Neural-network predictions for materials that may not exist (not calculations):

[ML-r²SCAN+rVV10 with HSE06 band edges] titanium nitride (100) [Fm-3m] on top of LiC (112) [Immm] (remark: this method failed a lab check): Schottky barrier to the conduction band = 0.64 eV
[an ML model of a dielectric-dependent hybrid with spin–orbit coupling] interface of La0.5Bi0.5Al0.25Sc0.75O3 with potassium tantalate, strained to Ba0.5Sr0.5TiO3 (001) (remark: this method failed a lab check): valence-band offset (first layer minus the second layer) = 1.06 eV
[ML-r²SCAN with HSE06's shift] amorphous Si79Co21 oxide (remark: a learned potential made the glass; this method failed a lab check): estimated Tauc gap = 4.90 eV
[ML-r2SCAN meta-GGA] γ-orthorhombic B: formation enthalpy = 0.01 eV atom⁻¹
[ML-r²SCAN+D3] amorphous arsenic-tellurium-selenium (24 at.% As, 60 at.% Te and 16 at.% Se) (remark: a learned potential made the glass): per-atom formation energy = 0.10 eV atom⁻¹
[ML-r²SCAN+rVV10] I41/amd ZrSiO4(100) on R-3m BaGeF6(01-12) (remark: this method failed a lab check): work of separation = 0.90 J m-2
[ML-r²SCAN+rVV10 with HSE06 band edges] M′-fergusonite-structured yttrium tantalate (−111) with a rhodium (111) overlayer: Schottky barrier to the conduction band = 2.27 eV
[ML-r2SCAN meta-GGA] Cd3RhO6 (R-3), at 300 K: isotopically pure lattice thermal conductivity = 3.6 W/m·K
[ML-r²SCAN+rVV10 with HSE06 band edges] PdHg (101) [P4/mmm] on top of silver selenate (001) [Fddd] (remark: this method failed a lab check): Schottky barrier to the conduction band = 0.58 eV
[ML-r²SCAN+rVV10 with HSE06 band edges] CdZnTe2 (R3m), Al on Zn's site, in the growth that favours it most (remark: further charges may be stable): defect formation energy at mid-gap = 0.07 eV
[ML-HSE06 hybrid DFT] Zn2SnS4 (I-42m), (102) surface, from the bulk band edges: ionization energy = 7.13 eV
[ML-r²SCAN+rVV10] Tl5Ag4Se4 (I4/m, #87), neutral V_Ag defect, Ag-rich limit: E_form = 0.37 eV
[ML-HSE06 hybrid DFT] amorphous Si46La33Al21 oxynitride with 30% N (remark: a learned potential made the glass): estimated bandgap with tail states = 4.23 eV
[ML-r2SCAN meta-GGA] OFeNiPt (I-4m2, #119): unscreened plasma frequency = 3.79 eV
[ML-HSE06 hybrid DFT] Li2CuNbTe4 (I-4, #82): estimated band gap E_g = 1.53 eV
[ML-r2SCAN meta-GGA] ZrV5P3 (P2_1/m, #11): K_0 = 198 GPa
[ML-RPBE] PtAl (Pnma), (100) surface: E_vac − E_F = 4.19 eV
[ML-HSE06 hybrid DFT] HfAgH12Se2O2F12 (P-1, #2): formation enthalpy = -1.68 eV atom⁻¹
[ML-r²SCAN+rVV10] Er(NO3)3 (I-43d, #220): G-modulus = 11.3 GPa
[ML-r²SCAN with HSE06 band edges] Li3VO4 (C2/c, #15), F_O defect (remark: further charges may be stable): (+/0) CTL above the VBM = 3.19 eV
[ML-r²SCAN+rVV10] ruthenium diboride-structured ruthenium diboride (210) with a CuZn (110) overlayer (remark: this method failed a lab check): work of separation = 2.90 J m-2
[ML-r2SCAN meta-GGA] BiPt2Te3 (P3m1, #156) (remark: without LO-TO splitting): highest optical phonon frequency at Γ = 171 cm-1
[ML-r2SCAN meta-GGA] La2Mg3Zn2 (C2/m, #12), (20-3)-oriented surface: r2SCAN-calculated hydrogen adsorption energy ΔE_H = -0.77 eV
[ML-r²SCAN with HSE06 band edges] Ga4SiO8 (C2/m), Al on Si's site, in the growth that favours it most (remark: further charges may be stable): defect formation energy at mid-gap = -0.40 eV
[ML-HSE06, on the structure from r²SCAN+rVV10] CuHg2AlS4 (I-4, #82): high-frequency dielectric constant (HSE06) = 7.06
[ML-r2SCAN meta-GGA] NbIr3 contact on aluminum nitride (000-1): interfacial energy σ = 2.55 J m-2
[ML-r²SCAN+rVV10 with HSE06 band edges] tantalum hemicarbide (01-11) [P-3m1] on top of calcium titanate (001) [Pnma] (remark: this method failed a lab check): Schottky barrier to the conduction band = 0.16 eV
[ML-r²SCAN+rVV10] amorphous La37Al5.5O44.8N12.6 (remark: a learned potential made the glass): density (d) = 5.94 g/cm^3
[ML-r²SCAN with hybrid band edges] amorphous Ge0.8Y0.2O1.38N0.35/4H-SiC (remark: a learned potential made the glass; this method failed a lab check): conduction band offset (insulator relative to the semiconductor) = -0.15 eV
[ML-r²SCAN+rVV10] Fr2Au2Cd (Immm), (011) surface: γ_surf = 0.31 J m-2
[ML-r2SCAN meta-GGA] Zr3OsAl2 (P4/mmm, #123): formation enthalpy = -0.48 eV atom⁻¹
[ML-r2SCAN meta-GGA] LiLa2VO6 (P-1, #2): effective mass of electrons = 9.2 mₑ